Estimates, from a fitted model

Table. ML-estimated band gap [eV].
Rb2AsAuSe4 1.49
AgGa0.68In0.32Te2 1.17
Cu2Sn(SbS3)2 1.18
CaP2Fe2O7 3.21
Mn$_{0.9}$Zn$_{0.1}$GeN$_2$ (Pna2$_1$, no. 33) 2.63
PrNi0.97Zn0.03N2 0.56
CaBiOF$_2$ 3.37
zinc nitride fluoride 3.28